Estimates, from a fitted model

Columns: ML-estimated bulk modulus [gigapascals]; ML-estimated thermal conductivity λ [W m⁻¹ K⁻¹]
TlCo2F5 55 1.62
ZrTi2 98 16.3
BaLi2C 29.6 3.28
Ba(AsO3)2 91 4.90
W3Al 271 33.4
KCl0.1Br0.9 15.7 2.58
KSr2Cd2AsP2 41.9 1.59
Zn1.92Ti0.26Zr0.78O4 157 2.58
NaMnS2 45.1 2.41
SrGeS3 38.0 1.20
Gd1.8Dy0.2O3 137 3.92
NaTi2Ta3O10 (#1) 171 2.22
Rb2Co3Al24 68 29.0
Al2.01SiO4.43F1.82H0.18 162 9.0
KRu2O6 81 4.56
Rb2SBr6 15.7 0.65
Ce3Tl2Te14 32.1 3.38
CdMgPF 71 3.01
KEu(FeSb)4 42.3 1.92
InAsSeO6 60 3.49
Ir0.2Ru0.8 321 86
Be3Al1.9Cr0.1Si6O18 172 8.9
Li15P4 31.0 8.2
LuInPt2 140 27.8
CaTi0.58Si1.42O5 121 2.52
EuO6 28.6 1.86
Na5Sn2F13 32.1 2.64
Pm2EuCrO6 157 3.37
LaMn0.89Ga0.11O3 138 4.33
Sm2MgCo2O7 172 3.18
CsEuCo4P4 59 11.5
NdAlS3 86 1.41